This document contains no calculations or measurements, only machine-learned estimates of what each named method would give. Some random noise has been added.

For TaN-terminated Ta2N(-12-11) covered first with 13.7 atoms of C per square nanometre and then with Li(110) (remark: not checked against measurements), the ML-predicted r²SCAN relaxed work of separation is 2.63 J m⁻².
For a system consisting of the interface between Os(0001) and ε-TaN-type TaN(10-11) containing 0.12 ML of P (remark: this method has passed no lab check, and failed one on pairs that react), the ML-predicted r2SCAN+rVV10 relaxed work of adhesion is 3.1 J m⁻².
We report the ML-predicted r2SCAN+rVV10 relaxed work of adhesion for TaB(101) coated with Ag(111), with 2.5 atoms/nm² of H at the boundary (remark: this method has passed no lab check, and failed one on pairs that react) as about 2.0 J m⁻².
The ML-predicted r2SCAN+rVV10 value of the work of separation after relaxation for Fe(110) on Hf-terminated SrHfO3(010) with 6.0 atoms of H per square nanometre trapped beneath the film (remark: this method failed a lab check: a work of adhesion's change between two substrates) is about 1.0 J m⁻².
Entry for an interface holding an amount of O equivalent to 0.31 ML between NiAl(110) and Ti-terminated TiB2(0001) (remark: not checked against measurements): ML-predicted r²SCAN work of separation (relaxed separated slabs minus the joined interface, per unit area, with the impurity on its preferred side) = about 1.38 J m⁻².
Here the work of separation after relaxation for an overlayer of Y(0001) on YF3(010) with 5.4 B atoms per square nanometre at the buried interface (remark: this method failed a lab check: a work of adhesion's change between two substrates) is given by ML-predicted r2SCAN+rVV10 as 1.1 J m⁻².
